Surrogate-model predictions

compound	symmetry	case	functional	result
romarchite (SnO)	-	S on the O sublattice adjacent to the C interstitial	ML-predicted HSE06	binding energy of the pair in charge state +2 0.18 eV
anatase TiO2	-	Lu_Ti-Si_Ti pair	surrogate HSE06	neutral complex dissociation energy 0.3 eV
c-Si	-	single Cu interstitial adjacent to one Na atom in an interstitial position	ML-predicted HSE06	binding energy associated with Cu_i(0) + Na_i(+1) → Cu_i–Na_i(+1) 0.18 eV
wurtzite GaN	P63mc	single Si atom replacing Ga paired with the Mo_Ga substitutional defect at nearest-neighbour distance	ML-estimated HSE06	defect-pair binding energy for Mo_Ga(+2) + Si_Ga(+1) → Mo_Ga–Si_Ga(+3) -0.86 eV